Machine-learning estimates, not calculations

1. Pm-3m Sc3InN(111) on Fd-3m MgAl2O4(111): surrogate r2SCAN+rVV10 (remark: this method failed a lab check: work of separation) work of separation W_sep 3 J m-2
2. WP2(010) [Cmc21] with a Cu2SnTe3(010) [Imm2] overlayer: surrogate r2SCAN+rVV10 work of separation W_sep 0.55 J m-2